Crystal & Space group & Case & Theory & Remark & Result \\
\hline
YNi–amorphous HfO$_2$ interface & - & - & ML-DFT-r2SCAN & a learned potential made the glass & unrelaxed work of adhesion 3.22 J m⁻² \\
RbAuThS3 & Cmcm & Au and Rb on each other's sites, charge: 0 & ML-r2SCAN+rVV10 & - & swap energy ΔE$_{swap}$ for two nearby atoms 2.67 eV \\
orthorhombic YTiO$_3$ & Pnma & migration of the yttrium vacancy, ion charge: 3, path: the easiest & ML-r2SCAN+U on a learned potential's paths & - & migration energy 2.70 eV \\
orthorhombic Pt$_2$Rh$_5$Ga & Pbam & - & ML-DFT-r2SCAN & - & estimated E$_g$ 0.00 eV \\
cubic MgSe & F$\bar{4}$3m & sodium substitutional on magnesium, in the growth limit that most favours this defect & ML-r2SCAN+rVV10 with HSE06 band edges & further charges may be stable & defect formation enthalpy with the Fermi energy at midgap 0.55 eV \\
monoclinic Ag$_2$MgGeS$_3$Se & Cm & - & ML-r2SCAN+rVV10 & without LO-TO splitting & maximum zone-center phonon frequency (no LO-TO splitting) 385 cm⁻¹ \\
amorphous Si50La39Ti6Ta5 oxide & - & - & ML-DFT-HSE06 & a learned potential made the glass & estimated electronic band gap taking tail states into account 5.13 eV \\
amorphous Al68B16Si13Mg3 oxide & - & - & ML-r2SCAN with HSE06's shift & a learned potential made the glass; this method failed a lab check & estimated optical gap E$_{opt}$ from Tauc extrapolation 6.03 eV \\